Q: What does ML-r2SCAN+rVV10 give for amorphous niobium lanthanum phosphorus oxide (Nb0.76La0.19P0.05O2.31) (remark: a learned potential made the glass)?
A: The average distance between bonded atoms is 2.084 Å.

Task: estimate the ML-DFT-r2SCAN result for La3AuGa2 (No. 123).
Answer: interband part of Im ε(ω) at a photon energy of 1.25 eV 40.2

Task: estimate the ML-r2SCAN shifted to the HSE06 gap result for BaCuCr2O8 (No. 164).
Answer: no(589 nm) 2.20

Q: What does ML-r2SCAN+rVV10 with HSE06 band edges give for interstitial Te (Te_i) in BaTe (No. 216) (in the growth that favours it most) (remark: further charges may be stable)?
A: The ΔEf(q = +2) with the Fermi energy at the VBM is 0.41 eV.

Task: estimate the ML-DFT-r2SCAN result for Ba2LaAg5Se6 (No. 12).
Answer: band center of the strongest IR absorption 133 cm^-1

Q: What does ML-DFT-r2SCAN give for Hf6IrGa2 (No. 189)?
A: The density of states at the Fermi level is 0.95 per eV per atom.

Task: estimate the ML-r2SCAN+rVV10 with HSE06 band edges result for silicon carbide (110) (F-43m) on rhombohedral NaTmS2(10-14) (remark: 4f levels left out).
Answer: conduction band offset Ec(SiC) − Ec(NaTmS2) -0.49 eV

Q: What does ML-r2SCAN+rVV10 give for ZrW2O8 (No. 164)?
A: The predicted band gap volume deformation potential is 0.05 eV.

Task: estimate the ML-DFT-r2SCAN result for CaZrIr2As2 (No. 194).
Answer: C13 70 GPa

Q: What does ML-DFT-r2SCAN give for YPO3Se (No. 1)?
A: The C13 is 44 GPa.

Task: estimate the ML-r2SCAN+rVV10 result for Ag2S2O7 (No. 2).
Answer: splitting of the top two valence bands 0.030 eV

Task: estimate the ML-DFT-r2SCAN result for Li4MgGe6Ag4Ga16 (No. 216).
Answer: volume per atom 18.6 A^3/atom